Estimated by a model fitted to DFT

At the surrogate r²SCAN+rVV10 level, MgAu(100) on top of Au(110) shows a work per unit area to separate the interface into two free surfaces of 2.78 J/m².
According to surrogate r²SCAN+rVV10, CuAl(001) on top of In(101) has a work per unit area to separate the interface into two free surfaces of 2.06 J/m².